Estimates for ideal, clean interfaces

compound & theory & remark & work of separation W$_{sep}$ [J/m^2] \\
\hline
Pnma Ni2Si(101) on Fm-3m Cu(110) & estimated r2SCAN+rVV10 & - & 3.39 \\
Ba$_{4}$As$_{2}$O (101) deposited on ScAlN$_{2}$ (100) [wurtzite (11-20)] & estimated r2SCAN+rVV10 & - & 1.4 \\
Ag$_{2}$BaSnS$_{4}$ (100) deposited on Ge$_{4}$As$_{2}$Te$_{7}$ (0001) & estimated r2SCAN+rVV10 & - & 0.32 \\
SnTe (111) deposited on Na$_{2}$S (111) & estimated r2SCAN+rVV10 & - & 0.42 \\
Fm-3m LuN(100) on P42/mnm SnO2(110) & estimated r2SCAN+rVV10 & - & 1.54 \\
YF$_{3}$ (101) deposited on rhombohedral InSe (0001) & estimated r2SCAN+rVV10 & - & 0.29 \\
Pa-3 PdAs2(111) on P63/mmc MnTe(0001) & estimated r2SCAN+rVV10 & this method failed a lab check: work of separation & 1.31 \\
Cr$_{3}$C (010) deposited on HoHg (111) & estimated r2SCAN+rVV10 & - & 3.68 \\
Cr$_{2}$AlC (0001) deposited on Cs$_{2}$P$_{3}$ (001) & estimated r2SCAN+rVV10 & this method failed a lab check: work of separation & 0.66 \\
KHgF$_{3}$ (110) deposited on OsSb$_{2}$ (110) & estimated r2SCAN+rVV10 & - & 1.24 \\
Pnma LaAsTe(100) on P63mc BeO(10-10) & estimated r2SCAN+rVV10 & - & 0.8 \\
PtGe$_{2}$ (110) deposited on HfPdSn (100) & estimated r2SCAN+rVV10 & this method failed a lab check: work of separation & 2.14 \\
TaSb$_{2}$ (001) deposited on FeAl$_{6}$ (100) & estimated r2SCAN+rVV10 & - & 2.56 \\
Re (0001) on a CaF$_{2}$ (111) substrate & estimated r2SCAN+rVV10 & this method failed a lab check: a work of adhesion's change between two substrates & 0.55 \\
TiAl (101) deposited on Be (10$\bar{1}$0) & estimated r2SCAN+rVV10 & - & 3.39 \\
BaPdS$_{2}$ (110) deposited on Na$_{3}$OCl (110) & estimated r2SCAN+rVV10 & - & 0.73 \\
BaAg$_{5}$ (0001) deposited on monoclinic MoO$_{2}$ (100) & estimated r2SCAN+rVV10 & - & 1.36 \\
Ag (111) deposited on LaZn (110) & estimated r2SCAN+rVV10 & - & 2.01 \\
Pb (001) on an YSi (111) substrate & estimated r2SCAN+rVV10 & this method has passed no lab check, and failed one on pairs that react & 1.15 \\
Zr (0001) on a Ta$_{3}$N$_{5}$ (110) substrate & estimated r2SCAN+rVV10 & this method failed its lab check & 3.75 \\
ThSe (100) deposited on TiSi$_{2}$ (111) (Fddd) & estimated r2SCAN+rVV10 & - & 1.86 \\
GaF$_{3}$ (10$\bar{1}$4) deposited on Pb$_{3}$O$_{4}$ (100) & estimated r2SCAN+rVV10 & - & 1 \\
ThNi$_{2}$ (0001) deposited on WN (10$\bar{1}$2) & estimated r2SCAN+rVV10 & - & 4.78 \\
Fm-3m Rb2PtCl6(111) on R-3m B6P(01-12) & estimated r2SCAN+rVV10 & - & 1.16 \\